These calculated values have been blurred a little, so none is exact

Calculations on W on In's site next to a vacancy of In in InGaZnO4 [P2/m] (an ordered alloy) with approximate HSE06 (remark: W_In(+3) may not be converged) yield a binding energy of the pair in charge state +1 of 2.9 eV.

With approximate HSE06, we obtain for B occupying one C site paired with substitutional Mg on the C site at nearest-neighbour distance in diamond a +1/0 thermodynamic level below the CBM of 3.55 eV.

Calculations on a single F interstitial adjacent to Sn occupying one Si site in quartz (SiO2) [P3221] with approximate HSE06 (remark: Sn_Si–F_i can rearrange into a lower defect; F_i can rearrange into a lower defect) yield a binding energy of the neutral pair of 0.51 eV.

Calculations on one Cl atom in place of a host C atom in the first coordination shell of Sc occupying one Si site in 4H-SiC with approximate HSE06 yield an equilibrium binding energy at the valence band's top of 1.71 eV.

Calculations on Pt_int, q = 0 in Si2N2O [Cmc21] (orthorhombic) with approximate r2SCAN yield a migration enthalpy (along [0 0 1]) of 0.53 eV.

Calculations on C in place of one O atom next to a Si_Hf substitution in monoclinic HfO2 with approximate HSE06 yield a ε(+4/+3) − E_V of 2.66 eV.

With approximate HSE06, we obtain for an empty O lattice site directly beside La substituting for Al in corundum (Al2O3) a binding energy with the Fermi level at the conduction band's bottom of 2.21 eV.

With approximate r2SCAN, we obtain for Co interstitial carrying total charge +3 in zircon, ZrSiO4 (remark: At the highest saddle the closed shell isn't the lowest electronic state; If the spin changes on the way, to 4 unpaired electrons, the barrier in r2SCAN could be as low as 1.07 eV; If the spin changes on the way, to 4 unpaired electrons, the barrier in HSE06 could be as low as 0.86 eV; If the spin changes on the way, to 2 unpaired electrons, the barrier in r2SCAN in the smaller cell could be as low as 1.23 eV) an energy barrier for diffusion (excluding formation) (along [0 0 1]) of 1.93 eV.

Calculations on the nearest-neighbour configuration of substitutional Ti on the Zr site and N on the O sublattice in monoclinic ZrO2 [P21/c] with approximate HSE06 yield a ε(+3/+2) − E_V of 1.85 eV.

Calculations on a single N atom replacing Si directly beside a single C interstitial in c-Si with approximate HSE06 yield a 0/-1 thermodynamic level (from VBM) of 1 eV.

With approximate HSE06, we obtain for the Be_Al-Zr_Al complex in 2H-AlN a stabilization energy of the pair in Be_Al(-1) + Zr_Al(+1) → Be_Al–Zr_Al(0) of 0.7 eV.

Calculations on substitutional Mg on the Ga site directly beside Cd at a site normally held by Ga in zinc-blende GaP [F-43m] with approximate HSE06 yield a defect-pair binding energy for Cd_Ga(-1) + Mg_Ga(-1) + h⁺ → Cd_Ga–Mg_Ga(-1) of 0.21 eV.